hexagonal Sm₃Zr₁₂GaSi₃Sn₃C₇ (space group P-6m2) by ML-r²SCAN → imaginary part of the interband dielectric function at 5 eV 9.8
FeIr3F15 (space group R-3c) by ML-r2SCAN+U → valence-band separation E_v1 − E_v2 within the VBM spin channel 0.000 eV
HfTa3In2CoSi2Ni3 (space group I-4) by ML-r2SCAN shifted to the HSE06 gap → lowest photon energy with direct absorption coefficient α_dir ≥ 1 μm⁻¹ 1.23 eV
monoclinic SrAu₂Sn₃ (space group C2/m) by ML-r²SCAN → total DOS at the Fermi energy calculated with SOC 0.346 per eV per atom
hexagonal Si₆FeGa₂ (space group P-62m) by ML-r²SCAN → reflectance trough wavelength 536 nm
rhombohedral Y₂CrMoO₆ (space group R3) by ML-r²SCAN → predicted minimum vertical gap between the valence and conduction bands 2.00 eV
cubic MgZrAgAu (space group F-43m) by ML-r²SCAN → bulk/shear modulus ratio 2.99
InₓGa₁₋ₓP (x = 0.375)–CdSe heterointerface, strained to InAs (001) by ML-HSE06+SOC → predicted energy gap of CdSe 1.30 eV